Estimated by a model fitted to DFT

{"compound": "monoclinic HfO2", "space_group": "P21/c", "system": "P_Hf-N_i pair", "method": "surrogate HSE06", "binding energy with the Fermi level at mid-gap [eV]": 1.72}